Estimates for ideal, clean interfaces

According to ML-r²SCAN+rVV10, cubic CoSi(110) deposited on fcc Ni(111) has an ideal work of separation of 3.8 J/m^2. According to ML-r²SCAN+rVV10, P-3m1 Ta2C(01-11) on P63/mmc Ti3Al(0001) has an ideal work of separation of 4 J/m^2.